Machine-learning estimates, not calculations

| Formula | Symmetry | Case | Method | Remark | Result |
|---|---|---|---|---|---|
| zincblende gallium arsenide | - | (C(i)–N(i)) defect complex | surrogate HSE06 | - | pairing energy for C(i)^{×} + N(i)^{•} ⇌ (C(i)–N(i))^{•} (positive = bound) 2.29 eV |
| cubic gallium antimonide | - | (C(Ga)–Na(Ga)) defect complex | ML-HSE06 | shallow levels aren't counted | ε(0/-1) − Ev 0.02 eV |
| monoclinic gallium oxide | - | (Cr(i)–Li(i)) defect complex | ML-predicted HSE06 | shallow levels aren't counted | ε(+3/+2) − Ev 2.45 eV |
| 4H-SiC | P63mc | As on Si's site next to interstitial Si | ML-estimated HSE06 | shallow levels aren't counted | ε(+3/+2) − Ev 1.36 eV |